Estimated by a model fitted to DFT

{"formula": "Fm-3m Co(110) on I-42d CuAlSe2(101)", "xc": "surrogate r2SCAN+rVV10", "remark": "this method failed a lab check: work of separation", "work of separation [J/m²]": 1.75}
{"formula": "Fm3̄m Th(100) on Cmcm CsCuO(100)", "xc": "surrogate r2SCAN+rVV10", "remark": "this method failed a lab check: work of separation", "work of separation [J/m²]": 1.15}
{"formula": "Pm3̄m YbPd(111) on Pmc2₁ InGaN₂(010) [wurtzite (10-10)]", "xc": "surrogate r2SCAN+rVV10", "remark": "this method failed a lab check: work of separation", "work of separation [J/m²]": 2.38}
{"formula": "P6₃/mmc CrSb(101̄0) on P4/mcc NbTe₄(100)", "xc": "surrogate r2SCAN+rVV10", "work of separation [J/m²]": 0.51}